Surrogate-model predictions for possibly hypothetical materials.

[ML-r2SCAN with HSE06 band edges] Hf5Sn3 on Si(111) (remark: this method failed a lab check): electron barrier = 0.40 eV
[ML-r2SCAN with HSE06 band edges] V2C on AlGaN2(0001) (remark: this method failed a lab check): electron barrier = 1.03 eV
[ML-r2SCAN with HSE06 band edges] Ti3Pt5 on Si(100), with Sb segregated at the interface (remark: this method failed a lab check): electron barrier = 0.46 eV
[ML-r2SCAN with HSE06 band edges] ZrRu on 3C-SiC(100) (remark: this method failed a lab check): electron barrier = 0.43 eV
[ML-r2SCAN with HSE06 band edges] MgY on SiGe(100) (remark: this method failed a lab check): electron barrier = 0.30 eV
[ML-r2SCAN with HSE06 band edges] ZrZn on Ge(110) (remark: this method failed a lab check): electron barrier = 0.50 eV
[ML-r2SCAN with HSE06 band edges] CuTe on GaP(100) (remark: this method failed a lab check): electron barrier = 1.30 eV
[ML-r2SCAN with HSE06 band edges] NiSi2 on O-terminated diamond(100) (remark: this method failed a lab check): electron barrier = 3.10 eV
[ML-r2SCAN with HSE06 band edges] Ni2Si on F-terminated diamond(110) (remark: this method failed a lab check): electron barrier = 0.98 eV
[ML-r2SCAN with HSE06 band edges] La5Si3 on GaN(000-1) (remark: this method failed a lab check): electron barrier = 0.96 eV
[ML-r2SCAN with HSE06 band edges] Pd2As on 6H-SiC(0001) (remark: this method failed a lab check): electron barrier = 1.23 eV
[ML-r2SCAN with HSE06 band edges] Ti2Pd3 on α-Ga2O3(0001) (remark: this method failed a lab check): electron barrier = 0.27 eV
[ML-r2SCAN with HSE06 band edges] LaSi on GaN(0001) (remark: this method failed a lab check): electron barrier = 0.42 eV
[ML-r2SCAN with HSE06 band edges] Na on 3C-SiC(001) (remark: this method failed a lab check): electron barrier = 0.75 eV
[ML-r2SCAN with HSE06 band edges] Y3Au2 on diamond(100) (remark: this method failed a lab check): electron barrier = 4.36 eV
[ML-r2SCAN with HSE06 band edges] Ta2Co on F-terminated diamond(100) (remark: this method failed a lab check): electron barrier = 0.79 eV
[ML-r2SCAN with HSE06 band edges] VB2 on InGaP2(001) (remark: this method failed a lab check): electron barrier = 0.76 eV
[ML-r2SCAN with HSE06 band edges] LaZn5 on InGaP2(001) (remark: this method failed a lab check): electron barrier = 0.54 eV
[ML-r2SCAN with HSE06 band edges] Tl on ZnO(0001) (remark: this method failed a lab check): electron barrier = -0.53 eV
[ML-r2SCAN with HSE06 band edges] GdB6 on AlGaN2(000-1) (remark: this method failed a lab check; 4f levels left out): electron barrier = 1.48 eV
[ML-r2SCAN with HSE06 band edges] Pd on 6H-SiC(0001) (remark: this method failed a lab check): electron barrier = 1.47 eV
[ML-r2SCAN with HSE06 band edges] ZrGa2 on CdSe(10-10) (remark: this method failed a lab check): electron barrier = -0.21 eV
[ML-r2SCAN with HSE06 band edges] ZrIr3 on H-terminated diamond(111) (remark: this method failed a lab check): electron barrier = 4.36 eV
[ML-r2SCAN with HSE06 band edges] PtSn on AlSb(001) (remark: this method failed a lab check): electron barrier = 0.95 eV
[ML-r2SCAN with HSE06 band edges] Pt2Si on c-BN(001) (remark: this method failed a lab check): electron barrier = 3.29 eV
[ML-r2SCAN with HSE06 band edges] VB2 on AlGaN2(0001) (remark: this method failed a lab check): electron barrier = 2.26 eV
[ML-r2SCAN with HSE06 band edges] WB2 on GaSb(100) (remark: this method failed a lab check): electron barrier = 0.30 eV
[ML-r2SCAN with HSE06 band edges] LaS on 3C-SiC(110) (remark: this method failed a lab check): electron barrier = 0.77 eV
[ML-r2SCAN with HSE06 band edges] YIr on 4H-SiC(000-1) (remark: this method failed a lab check): electron barrier = 1.80 eV
[ML-r2SCAN with HSE06 band edges] ScNi2Ga on AlN(10-10) (remark: this method failed a lab check): electron barrier = 2.51 eV
[ML-r2SCAN with HSE06 band edges] Hf2Cu on GaN(10-10) (remark: this method failed a lab check): electron barrier = 0.62 eV
[ML-r2SCAN with HSE06 band edges] Ti2N on F-terminated diamond(110) (remark: this method failed a lab check): electron barrier = 1.20 eV